Surrogate-model predictions

estimated r2SCAN+rVV10 run on Cmcm NbB(010) on Pnnm CaBr2(110) (remark: this method failed a lab check: work of separation) finished: work of separation = 0.7 J/m²
estimated r2SCAN+rVV10 run on film of LaInO3 (001) (Pnma) on Bi2Al4O9 (100) (Pbam) finished: work of separation = 0.67 J/m²
estimated r2SCAN+rVV10 run on Pm-3m BaNbO3(100) on P-4m2 InGaAs2(001) [zincblende (100)] (remark: this method failed a lab check: work of separation) finished: work of separation = 1.43 J/m²
estimated r2SCAN+rVV10 run on film of ThN (100) (Fm-3m) on ZnS (10-10) (P63mc) (remark: this method failed a lab check: work of separation) finished: work of separation = 1.31 J/m²
estimated r2SCAN+rVV10 run on film of LaZn (111) (Pm-3m) on TaB2 (0001) (P6/mmm) finished: work of separation = 3.5 J/m²
estimated r2SCAN+rVV10 run on I41/a SrMoO4(001) on I-42m Ag2ZnSnS4(001) finished: work of separation = 0.55 J/m²
estimated r2SCAN+rVV10 run on Fm-3m TbTe(100) on I4/mcm Zr2Si(101) finished: work of separation = 1.61 J/m²
estimated r2SCAN+rVV10 run on film of TiAl (101) (P4/mmm) on CaAg (001) (Cmcm) finished: work of separation = 1.94 J/m²
estimated r2SCAN+rVV10 run on film of Tb (10-10) (P63/mmc) on Ni2Ge (101) (Pnma) finished: work of separation = 3.41 J/m²
estimated r2SCAN+rVV10 run on film of YSi2 (001) (I41/amd) on TaSb2 (20-1) (C2/m) finished: work of separation = 1.27 J/m²
estimated r2SCAN+rVV10 run on Fm-3m Pd(110) on Pmmn RuB2(110) finished: work of separation = 4.1 J/m²
estimated r2SCAN+rVV10 run on film of HoS (100) (Fm-3m) on Ta2O5 (110) (C2/c) (remark: this method failed a lab check: work of separation) finished: work of separation = 1.45 J/m²
estimated r2SCAN+rVV10 run on film of CuInO2 (01-12) (R-3m) on YVO4 (110) (I41/amd) finished: work of separation = 0.95 J/m²
estimated r2SCAN+rVV10 run on film of YNiBi (100) (F-43m) on 4H SiC (10-10) finished: work of separation = 2.46 J/m²
estimated r2SCAN+rVV10 run on film of TaSi2 (10-10) (P6422) on ZrN (100) (Fm-3m) finished: work of separation = 2.7 J/m²
estimated r2SCAN+rVV10 run on Ag (001) on polar orthorhombic hafnia-structured HfO2 (110) (remark: this method failed a lab check: a work of adhesion's change between two substrates) finished: work of separation = 1.02 J/m²